Wherever a method is named below, the value is a machine-learned estimate of what it would give, not a calculation or measurement. Some random noise has been added.

The short answer is that the ML-estimated r²SCAN+rVV10 interfacial work of separation (both surfaces relaxed, impurity retained by the one that binds it more strongly) for Rh(001) bonded to LiNbO₃(112̄0) with 3.7 nitrogen atoms per square nanometre in between (remark: this method failed a lab check: a work of adhesion's change between two substrates) is about 1.2 J m⁻².
Checked the ML-estimated r²SCAN+rVV10 relaxed film-substrate work of separation for RuO₂(110) coated with Pd(001), with 13.3 fluorine atoms per square nanometre at the boundary (remark: this method has passed no lab check, and failed one on pairs that react) and got 1.3 J m⁻².
ML-estimated r²SCAN puts the relaxed work of separation (impurity left on the energetically preferred surface) for an overlayer of Al(111) on Hf-terminated HfB₂(0001) with 6.7 atoms of silicon per square nanometre at the buried interface (remark: not checked against measurements) at 1.88 J m⁻².
The relaxed work of separation (cost per unit area of detaching the film, with the impurity on the more favourable face) that ML-estimated r²SCAN+rVV10 assigns to the In(101)/tetragonal zirconia-structured ZrO₂(001) interface after the addition of 1 ML of titanium (remark: this method failed a lab check: a work of adhesion's change between two substrates) is 1.6 J m⁻².
The short answer is that the ML-estimated r²SCAN+rVV10 work of adhesion (energy per area to part the interface into relaxed surfaces, leaving the impurity where the energy is lower) for the TiN(001)/rutile-structured TiO₂(100) interface after the addition of 1.4e15 hydrogen atoms per square centimetre (remark: this method failed a lab check: a work of adhesion's change between two substrates) is 0.13 J m⁻².
In ML-estimated r²SCAN+rVV10, the relaxed work of separation (cost per unit area of detaching the film, with the impurity on the more favourable face) associated with the Al(001)-on-B-terminated AlB₂(0001) interface carrying titanium impurities at 1.1e15 cm⁻² (remark: this method has passed no lab check, and failed one on pairs that react) is 4.1 J m⁻².
For the Bi(0001)/NiSi(111) interface after the addition of fluorine at 7.9 atoms per nm² (remark: this method has passed no lab check, and failed one on pairs that react), ML-estimated r²SCAN+rVV10 gives the relaxed separation work (lower of the values for leaving the impurity on the film or on the substrate) as 0.66 J m⁻².
System: the In(101)/Al-terminated Ti₂AlN(0001) junction incorporating oxygen at 13.1 atoms per nm² (remark: this method has passed no lab check, and failed one on pairs that react); functional: ML-estimated r²SCAN+rVV10; relaxed work of adhesion: 0.3 J m⁻².
